monoclinic VO5S (C2), (20-1) surface plane, from the bulk band edges | ML-r2SCAN+U | VBM depth below vacuum: 8.1 eV
orthorhombic Ag3Mn3Li7O10 (C2221), (011) surface plane, from the bulk band edges | ML-r2SCAN+U | VBM depth below vacuum: 4.3 eV
tetragonal CuBaTeF (P4/nmm), (110) surface plane, from the bulk band edges | ML-HSE06 | VBM depth below vacuum: 3.9 eV
AsH4RbSO4 (Pna21), (110) surface, from the bulk band edges | ML-HSE06 | VBM depth below vacuum: 6.5 eV
tetragonal SmLiO2 (I41/amd), (103) surface plane, from the bulk band edges | ML-r2SCAN (remark: 4f levels left out) | VBM depth below vacuum: 4.7 eV
orthorhombic KNO3·3H2O (Cmcm), (150) surface plane, from the bulk band edges | ML-r2SCAN+rVV10 | VBM depth below vacuum: 6.5 eV
orthorhombic SnMnLi2Se4 (Pmn21), (010) surface plane, from the bulk band edges | ML-HSE06 | VBM depth below vacuum: 6.3 eV
CdGa4As4S (R3m), (11-20) surface, from the bulk band edges | ML-HSE06 | VBM depth below vacuum: 5.3 eV
Nb9O21(AsO4) (I-4), (100) surface, from the bulk band edges | ML-HSE06 | VBM depth below vacuum: 8.5 eV
orthorhombic KBF4 (Pnma), (100) surface plane, from the bulk band edges | ML-r2SCAN | VBM depth below vacuum: 8.9 eV
scheelite-type WCaO4, (112) surface plane, from the bulk band edges | ML-r2SCAN | VBM depth below vacuum: 8.0 eV
Cs2SnSe4 (C2/m), (100) surface, from the bulk band edges | ML-r2SCAN+rVV10 | VBM depth below vacuum: 4.6 eV
monoclinic Hg2B2SeS3 (C2), (110) surface plane, from the bulk band edges | ML-r2SCAN | VBM depth below vacuum: 5.6 eV
BeGa2GeN4 (I-4), (120) surface, from the bulk band edges | ML-r2SCAN | VBM depth below vacuum: 6.2 eV
triclinic C2H6Rb3O8P (P-1), (100) surface plane, from the bulk band edges | ML-r2SCAN+rVV10 | VBM depth below vacuum: 5.4 eV
CsKCa2Bi2 (P4mm), (001) surface, from the bulk band edges | ML-r2SCAN+rVV10 | VBM depth below vacuum: 2.4 eV
orthorhombic CuSeO3 (Pbca), (001) surface plane, from the bulk band edges | ML-r2SCAN | VBM depth below vacuum: 6.1 eV
monoclinic HgCaCl2O4 (C2/m), (40-1) surface plane, from the bulk band edges | ML-r2SCAN+rVV10 | VBM depth below vacuum: 6.9 eV
trigonal Nb2MnO6 (P-31m), (10-12) surface plane, from the bulk band edges | ML-r2SCAN+U | VBM depth below vacuum: 6.9 eV
BaPtO2 (P21/c), (001) surface, from the bulk band edges | ML-r2SCAN | VBM depth below vacuum: 2.5 eV
rhombohedral BaFe2P4O14 (R3), (01-12) surface plane, from the bulk band edges | ML-r2SCAN | VBM depth below vacuum: 8.3 eV
trigonal Ta3TeIBr6 (P3m1), (11-20) surface plane, from the bulk band edges | ML-r2SCAN+rVV10 | VBM depth below vacuum: 5.3 eV
monoclinic BaSeF (C2/m), (10-1) surface plane, from the bulk band edges | ML-r2SCAN+rVV10 | VBM depth below vacuum: 4.5 eV
K2Ni3Te4 (Fddd), (001) surface, from the bulk band edges | ML-HSE06 | VBM depth below vacuum: 3.6 eV
orthorhombic V16Se15S (Fmm2), (113) surface plane, from the bulk band edges | ML-r2SCAN+rVV10 | VBM depth below vacuum: 4.7 eV
monoclinic C7H5ClN2O3 (P21/c), (100) surface plane, from the bulk band edges | ML-HSE06 | VBM depth below vacuum: 6.4 eV
orthorhombic VAlO4 (Pnc2), (010) surface plane, from the bulk band edges | ML-r2SCAN | VBM depth below vacuum: 8.4 eV
In7AlO12 (P-1), (010) surface, from the bulk band edges | ML-r2SCAN | VBM depth below vacuum: 6.6 eV
BaEr2Si3O10 (P21/m), (10-1) surface, from the bulk band edges | ML-r2SCAN (remark: 4f levels left out) | VBM depth below vacuum: 6.9 eV
Pb3TiO5 (P21/m), (10-1) surface, from the bulk band edges | ML-HSE06 | VBM depth below vacuum: 5.3 eV
rhombohedral NiSiO3 (R-3), (0001) surface plane, from the bulk band edges | ML-HSE06 | VBM depth below vacuum: 6.1 eV
monoclinic Ba3O2Br2 (C2/m), (001) surface plane, from the bulk band edges | ML-r2SCAN | VBM depth below vacuum: 4.6 eV